monoclinic Cs2V3SbPb2O12 (P2_1/m, monoclinic) | ML-r²SCAN | mean electron effective mass: 7.7 m_e
orthorhombic Cs3TaO5 (Pnma, orthorhombic) | ML-r2SCAN+rVV10 | mean electron effective mass: 3.6 m_e
RbLaW2O8 (C2/c) | ML-r²SCAN | mean electron effective mass: 4.5 m_e
Tl8NpS6 (R-3) | ML-r2SCAN+rVV10 | mean electron effective mass: 4.8 m_e
orthorhombic NiZrMgO4 (Imma, orthorhombic) | ML-r²SCAN | mean electron effective mass: 1.29 m_e
monoclinic ScY2K3Se6 (C2/m, monoclinic) | ML-r2SCAN+rVV10 | mean electron effective mass: 0.66 m_e
orthorhombic CuHoPbSe3 (Pnma, orthorhombic) | ML-r²SCAN | mean electron effective mass: 0.65 m_e
hexagonal CeHSe (P6_3/mmc, hexagonal) | ML-r²SCAN | mean electron effective mass: 0.85 m_e
AgLiScF5 (C2/c) | ML-r²SCAN | mean electron effective mass: 0.74 m_e
triclinic C10H30N4NiO6 (P-1, triclinic) | ML-r2SCAN+rVV10 | mean electron effective mass: 24.8 m_e
hexagonal In5AsSe9 (P6_3cm, hexagonal) | ML-r2SCAN+rVV10 | mean electron effective mass: 0.34 m_e
BiLuTe3 (R3m) | ML-r2SCAN+rVV10 | mean electron effective mass: 0.56 m_e
triclinic Sn14Sr44Sb7TeF9 (P-1, triclinic) | ML-r2SCAN+rVV10 | mean electron effective mass: 0.38 m_e
triclinic K3ZrO3NH2 (P-1, triclinic) | ML-r²SCAN | mean electron effective mass: 0.56 m_e
orthorhombic Ga6H10Br4FeN2 (Pnma, orthorhombic) | ML-r2SCAN+rVV10 | mean electron effective mass: 1.26 m_e
triclinic K2FrAs (P1, triclinic) | ML-r2SCAN+rVV10 | mean electron effective mass: 0.184 m_e
Mg3CaTa2O9 (Pc) | ML-r²SCAN | mean electron effective mass: 2.03 m_e
rhombohedral MgSiS3 (R-3, rhombohedral) | ML-HSE06 with spin-orbit coupling where it matters, over all directions | mean electron effective mass: 0.58 m_e
tetragonal Ag2POF5 (I4mm, tetragonal) | ML-r²SCAN | mean electron effective mass: 0.58 m_e
trigonal La4K2O7 (P-31m, trigonal) | ML-r2SCAN+rVV10 | mean electron effective mass: 0.86 m_e
monoclinic HgZrBr2O8 (C2/m, monoclinic) | ML-r²SCAN | mean electron effective mass: 1.15 m_e
hexagonal silver aluminate (AgAlO2) (P6_3/mmc, hexagonal) | ML-r2SCAN+rVV10 | mean electron effective mass: 0.52 m_e
orthorhombic Gd2CaNaKPo5 (Pmmm, orthorhombic) | ML-r2SCAN+rVV10 | mean electron effective mass: 1.05 m_e
rhombohedral Ca8SrSb6 (R-3, rhombohedral) | ML-r2SCAN+rVV10 | mean electron effective mass: 0.95 m_e
monoclinic C15H13NPd (Cc, monoclinic) | ML-r2SCAN+rVV10 | mean electron effective mass: 6.0 m_e
triclinic Be6Sr3Ge3As10 (P1, triclinic) | ML-r2SCAN+rVV10 | mean electron effective mass: 0.48 m_e
monoclinic Zn3PI2Br (C2/c, monoclinic) | ML-HSE06 with spin-orbit coupling where it matters | mean electron effective mass: 0.250 m_e
Ga2SbAs (P-4m2) | ML-r2SCAN+rVV10 | mean electron effective mass: 0.056 m_e
W5Re2O22 (C2) | ML-r2SCAN+U | mean electron effective mass: 2.74 m_e
tetragonal Be3ZnTe4 (I-42m, tetragonal) | ML-r2SCAN+rVV10 | mean electron effective mass: 0.39 m_e
monoclinic BiPb2RbCl8 (P2/m, monoclinic) | ML-r2SCAN+rVV10 | mean electron effective mass: 0.87 m_e
Ag2HgGeS4 (I-4) | ML-r²SCAN | mean electron effective mass: 0.137 m_e